{"formula": "TiP2O7", "sg": "Cm", "case": "at 300 K", "xc": "ML-r2SCAN", "lattice thermal conductivity including grain-boundary scattering (100 nm grains) [W/(m·K)]": 2.96}
{"formula": "RaSc2F8", "sg": "C2/m, monoclinic", "xc": "ML-r²SCAN shifted to the HSE06 gap", "absorption coefficient at 589 nm from direct transitions [per μm]": 0.0}